A fitted model's guesses (not calculations).

| Formula | Symmetry | Method | Clamped-ion dielectric permittivity ε(∞) |
|---|---|---|---|
| Ba5Ca8Mn4O21 | I4/m, #87 | ML-DFT-HSE06 | 4.28 |
| YHf3SnAsO12 | P222_1, #17 | ML-DFT-r2SCAN | 4.21 |